Surrogate-model predictions for possibly hypothetical materials.

ML-r²SCAN gives the Co host with Sr solute at T = 700 K a free energy of segregation to grain boundaries of -1.99 eV.
ML-r²SCAN gives the Ag host with Mn solute at T = 900 K a free energy of segregation to grain boundaries of -0.01 eV.
ML-r²SCAN gives F in Ti at 550 K a free energy of segregation to grain boundaries of -0.18 eV.
ML-r²SCAN gives the Al host with Pt solute at T = 550 K a free energy of segregation to grain boundaries of -0.57 eV.
ML-r²SCAN gives the Pt host with Be solute at T = 400 K a free energy of segregation to grain boundaries of -0.42 eV.
ML-r²SCAN predicts that the W host with As solute at T = 600 K has a free energy of segregation to grain boundaries of -1.87 eV.
ML-r²SCAN predicts that the Ru host with Al solute at T = 500 K has a free energy of segregation to grain boundaries of -0.37 eV.
ML-r²SCAN gives the Mo host with B solute at T = 650 K a free energy of segregation to grain boundaries of -2.94 eV.
ML-r²SCAN predicts that the Ta host with Cr solute at T = 800 K has a free energy of segregation to grain boundaries of -0.61 eV.
ML-r²SCAN predicts that the Pt host with Co solute at T = 800 K has a free energy of segregation to grain boundaries of 0.05 eV.
ML-r²SCAN predicts that Sn in Ag at 850 K has a free energy of segregation to grain boundaries of -0.13 eV.
ML-r²SCAN gives the Ag host with Sr solute at T = 400 K a free energy of segregation to grain boundaries of -0.99 eV.
ML-r²SCAN gives the Ag host with Bi solute at T = 550 K a free energy of segregation to grain boundaries of -0.33 eV.
ML-r²SCAN predicts that the Co host with Tc solute at T = 700 K has a free energy of segregation to grain boundaries of -0.24 eV.
ML-r²SCAN gives the Mo host with Ru solute at T = 600 K a free energy of segregation to grain boundaries of -0.95 eV.
ML-r²SCAN predicts that the Co host with Zr solute at T = 600 K has a free energy of segregation to grain boundaries of -0.99 eV.